Crystal  Space group  Case  Method  Remark  Result
Ga3O3(PO4)  R3m  Li on Ga's site, in the growth that favours it most  ML-r2SCAN with HSE06 band edges  further charges may be stable  formation energy (EF = Eg/2) 2.70 eV
ZrO2–La2O3–Nb2O5 glass (76.5 mol% ZrO2, 13.6 mol% La2O3, 9.9 mol% Nb2O5)  -  -  ML-r2SCAN with HSE06's shift  a learned potential made the glass; this method failed a lab check  estimated optical gap E_opt from Tauc extrapolation 4.64 eV
monoclinic AlH6I3N2  C2/m, monoclinic  -  ML-G0W0 with spin-orbit coupling  -  estimated VBM–CBM gap 4.43 eV
tetragonal Ca2MnP3Ru4  P-4m2, tetragonal  -  ML-DFT (r2SCAN)  -  estimated VBM–CBM gap 0.00 eV